Crystal  Space group  Functional  Remark  Highest-frequency Γ mode without LO–TO splitting [cm⁻¹]
Cu₂Se₃  #206  ML-r2SCAN  without LO-TO splitting  233
ScSn₂Se₄  #122  ML-r2SCAN+rVV10  without LO-TO splitting  231
Ba4SrMo3O12  Immm  ML-r2SCAN+U  without LO-TO splitting  780
Sc₂PuCl₆  #12  ML-r2SCAN+rVV10  without LO-TO splitting  307